# ML estimates for possibly hypothetical materials (not calculations)

When monoclinic ZrSbS2F10 (space group C2/m, No. 12) is calculated with ML-r2SCAN and r2SCAN+rVV10, the static k value is 6.02.
When ZnAl3As3Se (space group Pmn21) is calculated with ML-HSEsol, the static k value is 10.0.
When rhombohedral Sr2FeCr3O8 (space group R-3m, No. 166) is calculated with ML-r2SCAN+U and HSE06, the static k value is 12.6.
When monoclinic K3Mg2Cu3Ti4O12 (space group C2/m, No. 12) is calculated with ML-r2SCAN+U, the static k value is 17.6.
We ran ML-r2SCAN on orthorhombic C4N2Se (space group Cmcm, No. 63) and found that its static k value is 5.04.
When orthorhombic chromium arsenate (space group Imma, No. 74) is calculated with ML-r2SCAN+U and HSE06, the static k value is 7.3.
We ran ML-r2SCAN on orthorhombic Ba4RhPaO8 (space group Cmmm, No. 65) and found that its static k value is 18.7.
When Ba3W2O9 (space group P-1) is calculated with ML-r2SCANh, the static k value is 22.6.
When KNaSi2O5 (space group P-1) is calculated with ML-r2SCAN+U and HSE06, the static k value is 5.91.
We ran ML-r2SCANh on K6Ce2Be3Si3Te15 (space group P21) and found that its static k value is 9.8.
We ran ML-r2SCAN on inverse spinel zinc orthostannate (space group P4_122, No. 91) and found that its static k value is 10.7.
When CoSnTeO6 (space group P321) is calculated with ML-r2SCAN+U and HSE06, the static k value is 10.6.